These calculated values have been blurred a little, so none is exact.

The short answer is that the approximate r²SCAN dopant segregation energy (interface minus Si bulk) for Pb replacing Ge or Si at the interface between Ge and the Si(111) substrate (areal density 1.95 × 10¹⁴ cm⁻²) is about -0.09 eV.
Method: approximate r²SCAN; property: work per unit area to separate the interface without relaxation; structure: the a-ZrO$_2$–crystalline Ta$_3$W interface (remark: a learned potential made the glass); value: 3.14 J/m².
The short answer is that the approximate HSE (+1/0) charge transition level above the VBM for B on Si's site next to a vacancy of C in 3C-SiC (F-43m) (remark: at or just beyond a band edge in HSE06) is about 2.75 eV.
According to approximate r²SCAN, the highest transition state energy for dopant hopping for Al migration by the vacancy mechanism in Cu (Fm-3m, fcc, on Cu's site, paired with a vacancy of Cu) equals about 0.02 eV.
Approximate HSE | Te_Ge or Te_Si at the Si$_{0.5}$Ge$_{0.5}$/Ge(001) heterointerface (areal density 1.55 × 10¹⁴ cm⁻²) (remark: the alloy is an ordered stand-in) | E(Ge site, 1st atomic layer of Si$_{0.5}$Ge$_{0.5}$) − E(main interface site) | about 0.0 eV
If approximate PBE0 is used for the Be$_{\mathrm{Ga}}$-V$_{\mathrm{Ga}}$ complex in monoclinic gallium sesquioxide (remark: Be_Ga–v_Ga(0) can rearrange into a lower defect; Be_Ga–v_Ga can rearrange into a lower defect), the resulting (0/-2) charge transition level above the VBM is 2.46 eV.
Modelling H migration by the interstitial mechanism in ZrO2 (P21/c, monoclinic, charge +1) with approximate HSE, one finds that the migration energy barrier E$_m$ parallel to the (1 0 0) plane is 0.10 eV.
Estimated pairing energy (neutral defects, positive if bound) for F on O's site next to Zr on Y's site in cubic Y2O3 (Ia-3) (approximate HSE): 0.96 eV.
The value we adopt for the approximate r2SCAN (Ansatz, on a learned potential's structure, grain ang: 15, mesh ang: 32, relaxed ang: 10) segregation energy normalised per defect of a Σ3(111) grain boundary in Mo with O for its roomy atom, in a 2-fold cell is -0.43 eV.
For the pairing energy (Al$_{\mathrm{Si}}^{-1}$ + Cu$_{\mathrm{i}}^{+1}$ -> (Al$_{\mathrm{Si}}$-Cu$_{\mathrm{i}}$)$^{0}$, positive if bound) of Al on Si's site next to interstitial Cu in alpha-quartz SiO2 (P3221), approximate r²SCAN yields about 1.02 eV.
As for β-Ga2O3/β-Al1.5In0.5O3 on β-Ga2O3(−201), the conduction band discontinuity ΔE$_c$ (positive if higher in β-Al$_{1.5}$In$_{0.5}$O$_3$) with approximate dielectric-dependent hybrid with spin–orbit coupling comes out at about 1.3 eV.
Within approximate r²SCAN, the upper-bound estimate of the (0 1 0) in-plane migration energy barrier for Ge migration by the interstitial mechanism in HfZrO4 (Pc, ordered ferroelectric, charge 0) comes to 1.50 eV.
This section concerns the V$_{\mathrm{O}}$ defect in baddeleyite-type hafnium(IV) oxide, whose (+1/0) charge transition level above the VBM in approximate PBE0 is about 4.3 eV.
